Surrogate-model predictions

hafnium zirconium oxide (HfZrO4) (space group Pc), complex of an Al substitutional on Hf and a P substitutional on Zr, ordered alloy structure by surrogate HSE06 (remark: shallow levels aren't counted) → transition level above valence band (-2/-4) 5.07 eV
monoclinic HfO2 (space group P21/c), complex of a F substitutional on O and a Nb substitutional on Hf by ML-estimated HSE06 (remark: shallow levels aren't counted) → transition level above valence band (0/-2) 5.67 eV
zinc-blende GaAs (space group F-43m), Cl on As's site next to Ti on Ga's site by surrogate HSE06 (remark: shallow levels aren't counted) → transition level above valence band (+1/0) 1.03 eV
4H-SiC (space group P63mc), complex of a Bi substitutional on C and a C interstitial by ML-predicted HSE06 (remark: shallow levels aren't counted) → transition level above valence band (+1/0) 1.94 eV
theta-Al2O3, complex of a Ta substitutional on Al and an interstitial Fe atom by ML-HSE06 (remark: shallow levels aren't counted) → transition level above valence band (+5/+4) 0.04 eV